Properties predicted by machine learning

Calculations on La4Cu13Si3Pd3 (I-4m2) with ML-GGA-PBEsol yield a resistivity ρ at 300 K of 48 uOhm cm. Calculations on monoclinic Ag2SbPS4 (Cm) with ML-HSE yield a predicted energy gap of 1.82 eV. With ML-r2SCAN+rVV10, we obtain for tetragonal Fr2Cs6In3GaBr20 (I4mm) a hole effective mass of 3.3 m0. Calculations on a neutral yttrium vacancy (VY) in monoclinic YAgP (C2/m) (Y-rich) with ML-r²SCAN yield an E_f of 4.08 eV.